Estimated by a model fitted to DFT

monoclinic hafnium oxide (space group P2₁/c), Pᵢ diffusion, q = +1 by estimated r2SCAN → migration barrier 2.28 eV
monoclinic zirconia (space group P2₁/c), cadmium–chlorine defect pair (Cd_Zr–Cl_O) by ML-HSE06 → binding energy (Cd_Zr• + Cl_O••• → (Cd_Zr–Cl_O)••••, positive if bound) 1.27 eV
hexagonal gallium nitride, carbon–hydrogen defect pair (Cᵢ–Hᵢ) by ML-HSE06 (remark: shallow levels aren't counted) → (0/+) donor level above the valence band 2.12 eV
tetragonal germanium dioxide, nickel–silicon defect pair (Ni_Ge–Si_O) by ML-estimated HSE06 (remark: shallow levels aren't counted) → (0/2+) transition level above the valence band 2.31 eV
zinc blende silicon carbide, chlorine–oxygen defect pair (Cl_C–Oᵢ) by surrogate HSE06 → binding energy (n-type limit, E_F = E_c, positive if bound) 0.43 eV
θ-alumina (space group C2/m), diffusion of oxygen-site carbon via oxygen vacancies, q = +2 by ML-estimated HSE06 → migration barrier 2.63 eV
wurtzite aluminum nitride (space group P6₃mc), indium–lithium defect pair (In_Al–Li_Al) by ML-predicted HSE06 → binding energy (In_Al× + Li_Al• → (In_Al–Li_Al)•, positive if bound) 0.05 eV
InGaZnO4 (space group P2/m), Al on In's site next to interstitial F, an ordered alloy by surrogate HSE06 → binding energy (Al_In× + Fᵢ× → (Al_In–Fᵢ)×, positive if bound) 0.46 eV
β-gallium oxide, titanium–nitrogen defect pair (Ti_Ga–Nᵢ) by ML-predicted HSE06 → binding energy (Ti_Ga• + Nᵢ′ → (Ti_Ga–Nᵢ)×, positive if bound) 1.13 eV